Surrogate-model predictions for real and hypothetical materials (not simulated directly).

Calculations on cubic zinc cadmium mercury sulfide Zn2CdHgS4 in P-43m with ML-r2SCAN yield a mean linear thermal expansion at 300 K of 6.1 ppm/K.
With an ML model of a learned potential, we obtain for a-GeSiSbSeS (atomic ratio Ge:Si:Sb:Se:S = 5:32:10:17:36) a density of 2.67 g/cm³.
With ML-PBEsol, we obtain for the (111) surface of ThIr2B2 in Fddd a work function of 3.44 eV.
With ML-r2SCAN+rVV10, we obtain for monoclinic chromium molybdenum oxide CrMoO6 in P21/c a shear modulus of 21.4 GPa.
With ML-r2SCAN+rVV10 with HSE06 band edges, we obtain for the point defect Mg_Al in monoclinic barium calcium aluminum phosphide Ba2CaAl2P4 in C2/m (remark: further charges may be stable) a transition level above valence band (0/-1) of 0.06 eV.
Calculations on orthorhombic Ba2ZnAs2(010) on cubic Si(110), coincidence cell 2 with ML-r2SCAN+rVV10 with HSE06 band edges yield a valence offset (film less substrate) of -0.12 eV.
Calculations on amorphous In62As38 oxide with an ML model of a learned potential yield a density of 4.56 g/cm³.
With ML-r2SCAN+rVV10, we obtain for orthorhombic zinc arsenide ZnAs2 in Pna21 a shear modulus of 35.4 GPa.
With ML-HSE06, we obtain for EuTiCr3As5 in R3m an estimated band gap of 0.00 eV.
With ML-r2SCAN+rVV10, we obtain for cubic mercury rhodium sulfide HgRh2S4 in Fd-3m an estimated band gap of 0.83 eV.
With ML-r2SCAN+rVV10, we obtain for a-In–Si–Zn–O (34 at.% In, 4 at.% Si, 1.6 at.% Zn and 60.5 at.% O) (remark: a learned potential made the glass) a formation energy of -1.91 eV/atom.
Calculations on the interface between V3Ge and AlGaSb2(001) with ML-r2SCAN yield an interface energy of 1.12 J/m².
Calculations on tetragonal Nd2TeO6 in I4122 with ML-r2SCAN (remark: 4f levels left out) yield an estimated band gap of 3.60 eV.
With an ML model of the study of a defect (r2SCAN, against HSE06's band edges), we obtain for interstitial F in YTaO4 in C2/c (remark: further charges may be stable) a defect's formation energy in mid-gap, under the growth that favours it of 1.68 eV.
Calculations on Sc2GdO4 in C2/m with ML-r2SCAN yield a formation energy of -3.59 eV/atom.
Calculations on K2AsS5 in P-1 with ML-HSE06 yield an estimated band gap of 2.64 eV.